Compound & Symmetry & Functional & Remark & Result \\
\hline
BiCu$_{2}$Ni$_{5}$ & I4/mmm, tetragonal & ML-DFT-r2SCAN & - & interband ε2 (1.25 eV) 40.8 \\
ScRuGa & F-43m & ML-DFT-r2SCAN & - & Curie Weiss temperature 33 K \\
YZn$_{12}$/Si(110) interface & - & ML-r2SCAN with HSE06 band edges & this method failed a lab check & hole barrier 0.58 eV \\
F$_{7}$GeIn$_{2}$V & Pnma, orthorhombic & ML-r2SCAN+U & - & electron density of states mass 4.3 m_e \\
Gd$_{2}$MgO$_{15}$S$_{3}$Si & R3c, rhombohedral & ML-DFT-r2SCAN & - & hole mass (in the ab plane) 9.4 m_e \\
BaTh2P2Se2 & I-4 & ML-DFT-HSE06 & - & predicted least direct gap 1.52 eV \\
Nb$_{2}$Te$_{3}$ & I$\bar{4}$2m, tetragonal & ML-DFT-r2SCAN & - & Young's modulus 80 GPa \\
AuSeY$_{2}$ & Cmcm, orthorhombic & ML-r2SCAN+rVV10 & - & Young's modulus 100 GPa \\
Cu$_{9}$Fe$_{3}$Ga$_{8}$O$_{24}$Rh$_{4}$ & P31m, trigonal & ML-DFT-HSE06 & - & predicted least direct gap 1.79 eV \\
HMnO$_{2}$ & P2$_{1}$/c, monoclinic & ML-r2SCAN+U shifted to the HSE06 gap & - & refractive index at 589 nm 2.15 \\
BaS$_{4}$Zn$_{3}$ & P3$_{1}$21, trigonal & ML-DFT-HSE06 & - & electronic polarisability 24.6 Å³ per formula unit \\
AlCa$_{2}$Ir$_{2}$ & Immm, orthorhombic & ML-DFT-r2SCAN & probably metallic, and in good metals electrons carry most of the heat & minimum lattice thermal conductivity 0.658 W/(m K) \\